Formula  Symmetry  Functional  Remark  Result
davidlloydite (Zn3(AsO4)2·4H2O)  -  ML-DFT (r2SCAN)  -  electron band mass 0.4 m_0
diamond (110) with a Lu5Si3 overlayer  -  ML-DFT (r2SCAN)  -  interface energy per unit area 3.7 J/m²
trigonal Na3O5Tc  P3121, no. 152  ML-DFT (r2SCAN)  -  static dielectric constant κ 8
Ge0.875Sn0.125/AlAs on GaAs(001)  -  ML-HSE06 + spin-orbit coupling  this method failed a lab check  band offset VBM(Ge0.875Sn0.125) − VBM(AlAs) 1.5 eV